Output of a DFT surrogate for real and hypothetical materials (not calculations):

Compound, Symmetry, System, Theory, Remark, Result
amorphous Hf48Al38Zr14 oxide, -, -, ML-DFT (r2SCAN), a learned potential made the glass, static dielectric constant 16.1
Ba5(BO3)3F, "Pnma, No. 62", "neutral V_{Ba} defect, Ba-rich chemical potentials", ML-DFT (r2SCAN), -, E_f 8.75 eV
Ba5Cu6O8, "Im-3m, No. 229", -, ML-hybrid DFT (HSE06), -, estimated band gap 2.94 eV
Mg16RhAl12, "Cm, No. 8", -, ML-DFT (r2SCAN), -, intraband plasma frequency 3.56 eV